Moreover, Ba5Zr2N6 has an ML-estimated electron affinity EA of 0.56 electron volts.